Learned estimates of DFT results for possibly hypothetical materials:

| Compound | Space group | Case | Method | Result |
|---|---|---|---|---|
| Ti5Ga2P2 | Cmce | - | ML-DFT (r2SCAN) | worst-axis ρ_0λ 31.9 ×10⁻¹⁶ Ω m² |
| Hf₂CuNiSb₂P₂ | P4/nmm | - | ML-DFT (r2SCAN) | ratio of absorption cross-section to particle volume for a small sphere suspended in water at wavelengths of 400 to 700 nm 13.7 μm²/μm³ |
| MnV₂Te₂S₂ | C2/m | temp. 300 K | ML-DFT (r2SCAN) | phonon frequency at which cumulative κ_lat reaches 50% of the total 50.1 cm⁻¹ |
| Sr₃SbP | P1̄ | - | ML-r²SCAN+rVV10 | cohesive energy E_c including the spin-orbit interaction 3.63 eV/atom |